Surrogate-model predictions

surrogate r2SCAN run on Y2O3 (Ia-3), W migration by the vacancy mechanism, bixbyite, on Y's site, paired with a vacancy of Y, charge 0 finished: migration barrier = 3.26 eV
ML-HSE06 run on Se1 Zn1, boron substitutional on zinc complexed with an aluminum substitutional on zinc finished: binding energy (positive if they attract) (Al_Zn(+1) + B_Zn(-1) → Al_Zn–B_Zn(0)) = 0.53 eV
estimated r2SCAN run on SiC (P6₃mc), diffusion of C-site Sn via C vacancies, 4H, charge state -2 finished: migration barrier = 4.54 eV
estimated HSE06 run on baddeleyite (ZrO₂), Naᵢ–Naᵢ complex finished: binding energy (positive if they attract) (Na_i(0) + Na_i(0) → Na_i–Na_i(0)) = 0.48 eV
surrogate HSE06 run on bromellite (BeO), La_Be–Hᵢ complex finished: binding energy (positive if they attract) (La_Be(-1) + H_i(-1) → La_Be–H_i(-2)) = 0.42 eV
estimated HSE06 run on YOF (R3̄m), migration of the W interstitial, rhombohedral, charge state +2 finished: migration barrier = 1.9 eV
ML-r2SCAN run on SiO₂ (P3₂21), migration of the Sb interstitial, α-quartz, charge state +1 finished: migration barrier = 0.58 eV
ML-estimated HSE06 run on h-BN (P6₃/mmc), Li_B–N_B complex finished: binding energy (positive if they attract) (Li_B(0) + N_B(+1) → Li_B–N_B(+1)) = 2.47 eV
ML-predicted HSE06 run on monoclinic HfO₂, Nb_Hf–Cᵢ complex finished: binding energy (positive if they attract) (Nb_Hf(+1) + C_i(+4) → Nb_Hf–C_i(+5)) = -0.63 eV
ML-predicted r2SCAN run on Ir (Fm3̄m), diffusion of Ir-site K via Ir vacancies, fcc finished: migration barrier = 2.69 eV
ML-HSE06 run on Ge (Fd3̄m), migration of the Fe interstitial, diamond-cubic, charge state +3 finished: migration barrier = 0.69 eV
estimated HSE06 run on 2H-WSe2 (P63/mmc), Mo on W's site next to Ti on W's site finished: binding energy (positive if they attract) (Mo_W(0) + Ti_W(0) → Mo_W–Ti_W(0)) = -0.09 eV
ML-predicted HSE06 run on 2H-MoS₂, I_S–Ni_Mo complex (remark: shallow levels aren't counted) finished: transition level above valence band (0/-1) = 0.59 eV
surrogate HSE06 run on C (Fd3̄m), Mg_C–Ti_C complex finished: binding energy (positive if they attract) (Mg_C(-1) + Ti_C(0) → Mg_C–Ti_C(-1)) = 2.84 eV
ML-predicted HSE06 run on cubic In₂O₃, As_O–Nb_In complex finished: binding energy (positive if they attract) (between neutral defects) = 1.98 eV
ML-HSE06 run on zinc-blende InP (F-43m), Li on In's site next to S on P's site finished: binding energy (positive if they attract) (Li_In(-1) + S_P(+1) → Li_In–S_P(0)) = 0.77 eV
surrogate HSE06 run on diamond cubic Si (Fd3̄m), Al_Si–Clᵢ complex finished: binding energy (positive if they attract) (Fermi level at mid-gap) = 1 eV
ML-predicted HSE06 run on hexagonal La₂O₃, C_O–Na_La complex (remark: shallow levels aren't counted) finished: transition level below conduction band (+2/0) = 1.97 eV
ML-HSE06 run on MgO (Fm-3m), C on O's site next to a vacancy of Mg finished: binding energy (positive if they attract) (C_O(+6) + v_Mg(-1) → C_O–v_Mg(+5)) = 4.84 eV
surrogate HSE06 run on ZnS (F4̄3m), migration of the Pt interstitial, zinc-blende, charge state +1 finished: migration barrier = 0.49 eV
surrogate r2SCAN run on CdTe (F4̄3m), migration of the W interstitial, zinc-blende, charge state +6 finished: migration barrier = 1.82 eV
ML-estimated HSE06 run on zinc-blende SiGe, Sn_Ge–V_Ge complex, ordered alloy finished: binding energy (positive if they attract) (between neutral defects) = 0.46 eV
ML-predicted HSE06 run on InGaZnO₄ (P2/m), Al_Ga–Nb_Ga complex, ordered alloy finished: binding energy (positive if they attract) (between neutral defects) = 0.08 eV
ML-estimated HSE06 run on β-Si₃N₄, C_Si–C_Si complex finished: binding energy (positive if they attract) (C_Si(0) + C_Si(+1) → C_Si–C_Si(+1)) = 1.36 eV
estimated HSE06 run on GaSb-I, Te_Sb–Naᵢ complex finished: binding energy (positive if they attract) (Te_Sb(+1) + Na_i(+1) + 2 e⁻ → Te_Sb–Na_i(0)) = 0.05 eV
estimated r2SCAN run on ZrSiO₄ (I4₁/amd), migration of the Pd interstitial, zircon-type, charge state +2 finished: migration barrier = 0.74 eV
ML-HSE06 run on sapphire (Al₂O₃), V_Al–Liᵢ complex (remark: shallow levels aren't counted) finished: transition level above valence band (+3/+2) = 0.1 eV
ML-HSE06 run on hexagonal GeO₂, Be_Ge–Oᵢ complex (remark: shallow levels aren't counted) finished: transition level below conduction band (0/-1) = 2.62 eV
ML-HSE06 run on zinc-blende GaAs (F-43m), F on As's site next to interstitial Ga finished: binding energy (positive if they attract) (F_As(+2) + Ga_i(+1) → F_As–Ga_i(+3)) = 0.82 eV
ML-HSE06 run on w-AlN, Ca_Al–Sr_Al complex (remark: shallow levels aren't counted) finished: transition level below conduction band (+2/+1) = 5.32 eV
ML-estimated HSE06 run on rutile SnO₂ (P4₂/mnm), Ga_Sn–Si_Sn complex (remark: shallow levels aren't counted) finished: transition level above valence band (+1/0) = 0.53 eV
ML-predicted HSE06 run on ceria (CeO₂) (Fm3̄m, cubic), scandium substitutional on cerium complexed with a germanium substitutional on cerium finished: binding energy (positive if they attract) (Ge_Ce(+1) + Sc_Ce(+1) → Ge_Ce–Sc_Ce(+2)) = 0.6 eV